formula & space group & theory & reflectance (550 nm) [%] \\
\hline
hexagonal V₆LiNaC₁₁ & P6₃/mmc, #194 & ML-r2SCAN & 40.1 \\
cubic MnIn₆Ge & Pm-3, #200 & ML-r2SCAN & 75.4 \\
orthorhombic Co₆Ti₅Zr & Cmmm, #65 & ML-r2SCAN & 49.6 \\
tetragonal Ta₄SbS & P4mm, #99 & ML-r2SCAN+rVV10 & 51.3 \\
tetragonal Co₃Ca & I4/mmm, #139 & ML-r2SCAN & 55.7 \\
orthorhombic InTiHf₂N & Cmcm, #63 & ML-r2SCAN & 49.5 \\
tetragonal Ir₂PdSr₅ & I4/mcm, #140 & ML-r2SCAN & 46.1 \\
Ni3Ir8Ru9 & R-3m & ML-r2SCAN & 75.9 \\
triclinic Ag₄V₃Se₄F₄ & P-1, #2 & ML-r2SCAN & 28.7 \\
orthorhombic Ir₂ZnZr₆ & Pmma, #51 & ML-r2SCAN & 56.0 \\
Ba2IrInO6 & Fm-3m & ML-r2SCAN & 19.0 \\
Zr6NiAs2 & P-62m & ML-r2SCAN & 53.3 \\
monoclinic WZn₅ & Cm, #8 & ML-r2SCAN & 55.2 \\
BaFe8Ir2 & Cm & ML-r2SCAN & 53.7 \\
monoclinic RuZn₂Cu₆ & C2/m, #12 & ML-r2SCAN & 64.2 \\
monoclinic Pt₂CrTi₃ & P2₁/m, #11 & ML-r2SCAN & 55.1 \\
orthorhombic Rh₅NbAs & P222, #16 & ML-r2SCAN & 59.7 \\
TiZn5Al4 & P4/mmm & ML-r2SCAN & 67.1 \\
Ca5Zr2InCu2Ru & Im-3 & ML-r2SCAN & 54.4 \\
monoclinic GaZn₃Mn₁₂ & Pm, #6 & ML-r2SCAN & 48.3 \\
orthorhombic Bi₃In₈Sr₃ & Immm, #71 & ML-r2SCAN+rVV10 & 64.6 \\
monoclinic Pd₆IrRh₂ & C2/m, #12 & ML-r2SCAN & 75.3 \\
tetragonal AlBi₂Au₄Ba₂ & I4/mmm, #139 & ML-r2SCAN & 54.5 \\
cubic Rh₆La₁₂As & Im-3, #204 & ML-r2SCAN & 50.8 \\
cubic PdMgCa₂ & Fm-3m, #225 & ML-r2SCAN & 61.0 \\
CuAg5Al2 & P21/m & ML-r2SCAN & 64.2 \\
monoclinic Mo₂GaTe₄ & P2/m, #10 & ML-r2SCAN+rVV10 & 42.3 \\
tetragonal Mg₅IrV₄ & P4/mmm, #123 & ML-r2SCAN & 56.7 \\
tetragonal CaPtRhS & P4mm, #99 & ML-r2SCAN & 50.7 \\
tetragonal SnAg₃N₄ & I-42m, #121 & ML-r2SCAN & 26.1 \\
monoclinic Bi₄Zr₄SeS & C2/m, #12 & ML-r2SCAN & 48.4 \\
orthorhombic W₆MnTi₃Ta₄ & Pma2, #28 & ML-r2SCAN & 53.6 \\